Estimated by a model fitted to DFT

Calculations on Li on Al's site next to interstitial N in α-Al2O3 [R-3c] with surrogate HSE06 yield a binding energy (positive if they attract) (Fermi level at the valence band's top) of 1.38 eV.
With surrogate HSE06, we obtain for Ba on Sn's site next to N on O's site in rutile SnO2 [P42/mnm] (remark: shallow levels aren't counted) a transition level above valence band (+1/0) of 1.8 eV.
Calculations on interstitial Cu next to interstitial Na in monoclinic HfO2 [P21/c] with ML-predicted HSE06 yield a binding energy (positive if they attract) (Cu_i(+1) + Na_i(+1) → Cu_i–Na_i(+2)) of -0.01 eV.
With ML-predicted r2SCAN, we obtain for migration of the Mn interstitial in cubic silicon carbide [F-43m] (3C, triply positive) a migration barrier of 3.23 eV.